compound; method; remark; average cation coordination
amorphous Ge42Ti38Ta20 oxide; ML-r²SCAN+rVV10; a learned potential made the glass; 4.83
amorphous B0.4Si0.33P0.27O1.935; ML-r²SCAN+rVV10; a learned potential made the glass; 3.68
amorphous Ga75Zn25 oxide; ML-r²SCAN+rVV10; a learned potential made the glass; 4.45
amorphous Cu66Hf19Ca15 oxide; ML-r²SCAN+rVV10; a learned potential made the glass; 5.07
amorphous Al0.89Y0.11O1.5; ML-r²SCAN+rVV10; a learned potential made the glass; 4.78
amorphous Hf65Ba35 oxynitride with 46% N; ML-r²SCAN+rVV10; a learned potential made the glass; 5.68
amorphous Al65La35 oxynitride with 43% N; ML-r²SCAN+rVV10; a learned potential made the glass; 4.90
amorphous Te43Si31B26 oxide; ML-r²SCAN+rVV10; a learned potential made the glass; 3.83
amorphous Si0.86Bi0.14OxNy (N/(N+O) = 0.19); ML-r²SCAN+rVV10; a learned potential made the glass; 4.12
amorphous Ta53Y43Ti4 oxide; ML-r²SCAN+rVV10; a learned potential made the glass; 6.29
amorphous Ta0.4Ge0.34Ti0.2Nb0.06Ox; ML-r²SCAN+rVV10; a learned potential made the glass; 5.03
amorphous Zr0.94Ta0.06O2.03; ML-r²SCAN+rVV10; a learned potential made the glass; 6.55
amorphous Li0.59Ta0.21Al0.15Nb0.05O1.17; ML-r²SCAN+rVV10; a learned potential made the glass; 4.68
amorphous Ti0.48Ta0.33Mg0.19O1.975; ML-r²SCAN+rVV10; a learned potential made the glass; 5.57
amorphous P57La43 oxide; ML-r²SCAN+rVV10; a learned potential made the glass; 5.51
amorphous Ge75B16Sr9 oxide; ML-r²SCAN+rVV10; a learned potential made the glass; 4.27
amorphous In0.79Sn0.15Ga0.06O1.575; ML-r²SCAN+rVV10; a learned potential made the glass; 5.63
amorphous Al96Y4 oxide; ML-r²SCAN+rVV10; a learned potential made the glass; 4.67
amorphous Hf0.65Zr0.2Al0.15OxNy (N/(N+O) = 0.15); ML-r²SCAN+rVV10; a learned potential made the glass; 6.03
amorphous Zr58Ta28Ga14 oxide; ML-r²SCAN+rVV10; a learned potential made the glass; 6.09
amorphous Hf0.64Zn0.36O1.64; ML-r²SCAN+rVV10; a learned potential made the glass; 5.66
amorphous Si0.55Sr0.27La0.18OxNy (N/(N+O) = 0.34); ML-r²SCAN+rVV10; a learned potential made the glass; 5.26
amorphous Sn47Si37Zn10In6 oxide; ML-r²SCAN+rVV10; a learned potential made the glass; 4.93
amorphous Si0.56P0.44OxNy (N/(N+O) = 0.49); ML-r²SCAN+rVV10; a learned potential made the glass; 4.00
amorphous La0.46Mg0.43Hf0.11O1.34; ML-r²SCAN+rVV10; a learned potential made the glass; 5.70
amorphous Si0.5Al0.32Ti0.18O1.84; ML-r²SCAN+rVV10; a learned potential made the glass; 4.24
amorphous Ti0.84Hf0.16O2; ML-r²SCAN+rVV10; a learned potential made the glass; 5.83
amorphous Zr0.55Y0.45OxNy (N/(N+O) = 0.16); ML-r²SCAN+rVV10; a learned potential made the glass; 6.17
amorphous Si68Ca24Mg8 oxide; ML-r²SCAN+rVV10; a learned potential made the glass; 4.53
amorphous Si0.66Al0.3Y0.04OxNy (N/(N+O) = 0.22); ML-r²SCAN+rVV10; a learned potential made the glass; 4.17
amorphous In53Zn33Cu14 oxide; ML-r²SCAN+rVV10; a learned potential made the glass; 5.00
amorphous Hf39Ti31Ni30 oxide; ML-r²SCAN+rVV10; a learned potential made the glass; 5.77